Estimates from a network trained on simulations (not calculations)

ML-r2SCAN predicts that the (111) BiInO3 surface in C2/c has a filled surface states above valence top of 0.203 eV.
ML-r2SCAN predicts that the (011) ZnCoSiO4 surface in Imma has a filled surface states above valence top of 0.196 eV.